Properties predicted by machine learning for real and hypothetical materials (not first-principles results):

When melt-quenched amorphous Ge32Sb4Te37Se27 is calculated with ML-r2SCAN+rVV10 (remark: a learned potential made the glass), the density ρ is 5.0 g/cm3. When NiFeNbO4Br2 in Pm is calculated with ML-r2SCAN+U, the effective mass (holes) is 1.8 m_0. When CaMn2I6(110) in C2/c (from the bulk band edges) is calculated with ML-HSE06, the IP is 7.0 eV. When CaTiF6·4H2O(100) in P21/c (from the bulk band edges) is calculated with ML-r2SCAN+rVV10, the IP is 8.2 eV. When Na3Mg6Bi3B9As4 in P-3m1 is calculated with ML-r2SCAN+rVV10 (remark: without LO-TO splitting), the highest-frequency Γ mode without LO–TO splitting is 925 cm^-1. When Sc12Cu2AsS8 in C2/m is calculated with ML-r2SCAN, the G is 58 GPa. When MgF2Se3(0001) in P-3m1 is calculated with ML-r2SCAN+rVV10, the surface energy γ is 0.2 J/m². We ran ML-r2SCAN on Pt2TiAl in Pmmn and found that its bulk modulus is 206 GPa. We ran ML-r2SCAN+rVV10 with HSE06 band edges on an orthorhombic Co2Si (101)/orthorhombic Ca2Ge (100) Schottky contact (remark: this method failed a lab check) and found that its electron Schottky barrier is 0.3 eV. When Ta2In12Au3S30 in R-3m is calculated with ML-r2SCAN, the G is 19 GPa. We ran ML-r2SCAN on Ti3GaO2 in P63/mmc and found that its G is 99 GPa. We ran ML-r2SCAN with HSE06 band edges on the c-BN (110)/Nb5Si3 interface (remark: this method failed a lab check) and found that its electron Schottky barrier is 2.9 eV. We ran ML-r2SCAN+rVV10 on Ba6Rh2Cu in C2/m and found that its formation energy is -0.1 eV/atom. When R-3m KDyS2(0001) on Fm-3m K2SiF6(111) is calculated with ML-r2SCAN+rVV10 (remark: this method failed a lab check), the ideal work of separation is 0.4 J/m². We ran ML-r2SCAN on Na2ScIO6 in R-3 and found that its G is 74 GPa. When Cs8Rb4Te3SeF4(121) in Imma is calculated with ML-r2SCAN, the surface energy γ is 0.2 J/m². When NiV2O2F8 in P-1 is calculated with ML-HSE06, the predicted Eg is 4.2 eV. We ran ML-r2SCAN on the GaSb (001)/Ti2Pd interface and found that its interfacial energy γ is 0.4 J/m². When the AlGaAs (62.5% Al)/AlGaAs (93.75% Al) interface on GaAs(110) is calculated with ML-HSE06 + SOC (remark: this method failed a lab check), the conduction-band offset (second layer minus the first layer) is -0.2 eV. When Ce3Tl21Sn8O4 in Fm-3m is calculated with ML-r2SCAN, the plasma frequency is 2.2 eV. We ran ML-HSE06 on melt-quenched amorphous Sb13Se87 (remark: a learned potential made the glass) and found that its predicted energy gap excluding band tails is 1.8 eV. When a hexagonal Nb2AlC (0001)/cubic Cu3VS4 (100) Schottky contact is calculated with ML-r2SCAN+rVV10 with HSE06 band edges (remark: this method failed a lab check), the electron Schottky barrier is 0.7 eV. We ran ML-r2SCAN with HSE06 band edges on the SiGe (001)/ZrIr2 interface (remark: this method failed a lab check) and found that its electron Schottky barrier is 0.6 eV. When the InAs/InAsP (25% P) interface on InAs0.8125Sb0.1875(001) is calculated with ML-HSE06 + SOC (remark: this method failed a lab check), the conduction-band offset (second layer minus the first layer) is 0.1 eV.